Machine-learning estimates, not calculations

film of Zr(0001) on Li<sub>2</sub>CO<sub>3</sub>(001)
functional: surrogate r2SCAN+rVV10
remark: this method failed a lab check: a work of adhesion's change between two substrates
work of separation (WoS): 0.62 J/m²

film of Ga(010) on TaN-terminated ε-TaN-type TaN(0001)
functional: surrogate r2SCAN+rVV10
remark: this method has passed no lab check, and failed one on pairs that react
work of separation (WoS): 1.58 J/m²

Fd-3m LiGa(110) on P4/mmm Ba2Nb5O9(001)
functional: surrogate r2SCAN+rVV10
work of interfacial separation: 1.25 J/m²

trigonal BaSb<sub>2</sub>O<sub>6</sub>(10-12)/orthorhombic InPO<sub>4</sub>(011) stack
functional: surrogate r2SCAN+rVV10
work of interfacial separation: 1.57 J/m²